Estimated by a model fitted to DFT

## polar orthorhombic HfO2 [Pca21, No. 29], nitrogen interstitial neighboring a hydrogen interstitial (N_i–H_i)
estimated HSE results
remark: shallow levels aren't counted
transition level ε(2+/3+) measured from the VBM: 1.67 eV